At the ML-r2SCAN+rVV10 with HSE06 band edges level, hydrogen on the selenium site in triclinic BaAg$_2$SnSeS$_3$ in P1 (remark: further charges may be stable) shows a (0/-1) defect level above the top of the valence band of 0.31 eV.
According to ML-HSE, magnesium on the gallium site in tetragonal ordered Ga$_{0.5}$Al$_{0.5}$As in P$\bar{4}$m2 (remark: further charges may be stable) has a (0/-1) defect level above the top of the valence band of 0.02 eV.
According to ML-DD-RSH-CAM, V on Mg's site in MgIn2Te4 in P-42m (remark: further charges may be stable) has a (0/-1) defect level above the top of the valence band of 2.00 eV.
According to ML-DD-RSH-CAM, a missing fluorine atom in hexagonal BaAl(GaO$_3$)F$_2$ in P$\bar{6}$2c (remark: further charges may be stable) has a (0/-1) defect level above the top of the valence band of 7.23 eV.